These notes report only estimates from a machine-learned model of what the named methods would give, not calculations or measurements. Some random noise has been added.

When Se on the Si sublattice at the junction of NiGe and Si(111) (remark: an idealized interface) is treated with ML-r2SCAN, the interface segregation energy (lowest-energy interface site minus semiconductor bulk site) is about -1.62 eV.
For the Ti interstitial at the buried interface of Bi (arsenic type)-covered Ge(001) (remark: an idealized interface), the ML-r2SCAN segregation energy per dopant atom is -0.8 eV.
At the ML-r2SCAN level, the segregation energy per dopant atom for Bi substituting for Ge sitting between the Lu3Si5 film and the Ge(001) surface (remark: an idealized interface) is -1.6 eV.
With ML-r2SCAN, the interface segregation energy for Y on Si(110) with the Be_Si substitutional defect at the interface (remark: an idealized interface) is -1.9 eV.
